At the ML-HSE06 level, F4 O1 V2 (C2/c) shows a predicted minimum direct band gap of 2.7 eV. According to ML-r2SCAN, Cu3 La2 Rb1 Se5 (Cmcm) has a predicted minimum direct band gap of 1.4 eV. At the ML-HSE06 level, Mn4 O9 Sb2 (P-1) shows a predicted minimum direct band gap of 2.1 eV. At the ML-HSE06 level, Rb2VCl3F (Immm) shows a predicted minimum direct band gap of 4.2 eV. According to ML-r2SCAN, K6 Li8 O9 Sn1 (Ama2) has a predicted minimum direct band gap of 3.6 eV. At the ML-r2SCAN+rVV10 level, tachyhydrite (CaMg2Cl6·12H2O) shows a predicted minimum direct band gap of 5.8 eV. At the ML-HSE06 level, CdZnBe2Te4 (Pc) shows a predicted minimum direct band gap of 2.8 eV. According to ML-r2SCANh, Zn5TeS4 (I-4m2) has a predicted minimum direct band gap of 2.2 eV. At the ML-r2SCAN level, Al1 As6 Ga2 Na9 (Ibam) shows a predicted minimum direct band gap of 1.2 eV. At the ML-HSE06 level, F4 Li1 Na1 Zn1 (Imma) shows a predicted minimum direct band gap of 7.1 eV. At the ML-r2SCAN level, La4Y2Mg3S12 (P-1) shows a predicted minimum direct band gap of 2.4 eV. At the ML-GW (G0W0 from r2SCAN) level, B2 Ge1 Mn1 O6 (R-3) shows a predicted minimum direct band gap of 5.8 eV. At the ML-HSE06 level, Li1 Pa1 Rb2 S4 (P2/m) shows a predicted minimum direct band gap of 2.8 eV. According to ML-r2SCAN+U+rVV10, Br1 Cl3 Cu1 K2 (Aea2) has a predicted minimum direct band gap of 1.5 eV. According to ML-GW (G0W0 from r2SCAN), sodium tellurate (Fddd) has a predicted minimum direct band gap of 5.7 eV. According to ML-HSE06, Al2 Ba3 Cr3 F4 H5 Se6 (P-1) has a predicted minimum direct band gap of 2.3 eV.